Approximate values: calculated results with some random noise added.

[approximate r2SCAN (VASP, relaxed)] The segregation energy ΔE_seg vs. bulk for As substituting for Ge in atomic layer 1 (site 6, coordinated by 1 Ti, 1 Ge and 2 Si) in wide sample 6 of the interface between Si₀.₅Ge₀.₅ and amorphous Ti₀.₅₀(Si,Ge)0.50 is -1.6 eV.
The approximate HSE06 number for the (-1/-2) CTL above the VBM of a Ga(Zr)-Nb(Zr) pair in monoclinic ZrO₂ is about 4.75 eV.
For a v(Ti)-Hᵢ pair in anatase TiO₂ (I4₁/amd, #141) (remark: the host may rearrange around v_Ti–H_i(+1); the host may rearrange around v_Ti–H_i(0)), we find the approximate HSE06 metastable (+1/0) CTL below the CBM to be 1.41 eV.
In approximate r2SCAN+rVV10 with HSE06 band edges, the conduction band offset of HfNI with respect to PtSe₂ associated with 1L-HfNI/1L-PtSe₂ is -0.09 eV.
Using approximate HSE06, we find that the pair binding energy for neutral pair from neutral constituents (> 0 is attractive) for a P(C)-Hᵢ pair in 4H-SiC (P6₃mc, #186) is 3.0 eV.
Next is a C(Al)-C(Al) pair in α-Al₂O₃ (R3̄c, #167), where approximate HSE06 puts the (+3/+2) CTL above the VBM at 0.62 eV.
Method: approximate HSE06; property: pair binding energy for neutral pair from neutral constituents (> 0 is attractive); structure: As on Ge's site next to As on Ge's site in diamond-cubic Ge (Fd-3m); value: about 0.2 eV.
For ScAl₃N₄(010) [wurtzite (11-20)] grown on t-ZrO₂(100), the approximate r2SCAN+rVV10 work of separation W_sep is 1.64 J m-2.
For Al on Mg's site next to F on O's site in MgO (Fm-3m), the lowest total energy found for defects 4.7 Å apart minus that of the nearest pair in the +2 charge state at the approximate r²SCAN level of theory is -0.28 eV.
Based on approximate r2SCAN with hybrid band edges, the valence band offset of SiGe with respect to SrO for the SrO–SiGe interface (remark: a learned potential made the glass; this method failed its lab check) is estimated at 1.81 eV.
For a B(Si)-Cᵢ pair in diamond cubic Si, the approximate HSE06 pair binding energy for B(Si)⁻¹ + Cᵢ⁰ → (B(Si)–Cᵢ)⁻¹ (> 0 is attractive) is 1.01 eV.
The approximate r2SCAN (VASP, relaxed) result for the segregation energy ΔE_seg vs. bulk of Al for Si in plane 3 (site 1, with 4 Si as neighbours) at a contact of amorphous Ti0.33Si0.67 on Si, sample 2 is about -0.27 eV.
In this work, the pair binding energy for C(N)⁻¹ + O(N)⁺¹ → (C(N)–O(N))⁰ (> 0 is attractive) for a C(N)-O(N) pair in hexagonal BN at the approximate r²SCAN level is 1.5 eV.
